Neural-network predictions for real and hypothetical materials (not first-principles results)

Calculations on a Sr₅Nb₄O₁₅(011̄1) slab in P3̄m1 (from the bulk band edges) with ML-DFT-r2SCAN yield an electron affinity of 2.6 eV.
Calculations on the (100) surface of Mg2NbN3 in C2/c (from the bulk band edges) with ML-DFT-r2SCAN yield an electron affinity of 2.4 eV.
With ML-DFT-r2SCAN, we obtain for an yttrium sulfide(32̄1̄2) slab in R3̄ (from the bulk band edges) an electron affinity of 3.1 eV.
Calculations on the (11-1) surface of LiFeSi2O6 in C2/c (from the bulk band edges) with ML-DFT-r2SCAN yield an electron affinity of 5.1 eV.
Calculations on a CuZn₂AlS₄(114) slab in I4̄2m (from the bulk band edges) with ML-DFT-HSE06 yield an electron affinity of 3.2 eV.
Calculations on the (120) surface of Cu2MgSiS4 in Pmn21 (from the bulk band edges) with ML-DFT-HSE06 yield an electron affinity of 2.7 eV.
With ML-DFT-r2SCAN, we obtain for a Ta₇Mn₄NbO₂₄(001) slab in C2/c (from the bulk band edges) an electron affinity of 3.9 eV.
With ML-DFT-r2SCAN, we obtain for a C₅H₇N₉(010) slab in Pc (from the bulk band edges) an electron affinity of 2.7 eV.